ML-r2SCAN+rVV10 predicts that amorphous Ta54Si30Al16 oxide (remark: a learned potential made the glass) has a tensile modulus of 79 GPa.
ML-r2SCAN+rVV10 predicts that a-Hf-Mg-O-N (cation ratio Hf:Mg = 78:22, N/(N+O) = 0.2) (remark: a learned potential made the glass) has a tensile modulus of 152 GPa.
ML-r2SCAN+rVV10 gives amorphous Ta66Hf34 oxide (remark: a learned potential made the glass) a tensile modulus of 106 GPa.
ML-r2SCAN+rVV10 gives amorphous tantalum aluminum barium oxide (Al/(Ta+Al+Ba) = 0.15, Ba/(Ta+Al+Ba) = 0.08) (remark: a learned potential made the glass) a tensile modulus of 87 GPa.